1. Mn$_{2}$C(1 1 0) surface [Pnnm, #58]: ML-r2SCAN+rVV10 work function 3.86 eV